Estimates for ideal, clean interfaces

formula, method, remark, work of separation (WoS) [J m⁻²]
cubic Sc4C3 (100) with a cubic Yb (100) overlayer, ML-r2SCAN+rVV10, this method failed a lab check: work of separation, 1.85
Fm-3m Au(111) on R-3m RbTbS2(10-14), ML-r2SCAN+rVV10, this method failed a lab check: work of separation, 0.76